Surrogate-model predictions

Within estimated r2SCAN+rVV10, Fm-3m PbF2(110) on I-42d CuGaS2(110) is found to have a work of separation of 0.5 J/m^2.
a film of hexagonal AlB2(10-12) on cubic Fe(100) was studied in estimated r2SCAN+rVV10, where its work of separation equals 4.1 J/m^2.
a film of tetragonal TaP(001) on hexagonal CuS(0001) was studied in estimated r2SCAN+rVV10, where its work of separation equals 3.7 J/m^2.
a film of hexagonal AlN(11-20) on wolframite InNbO4(010) was studied in estimated r2SCAN+rVV10, where its work of separation equals 2.8 J/m^2.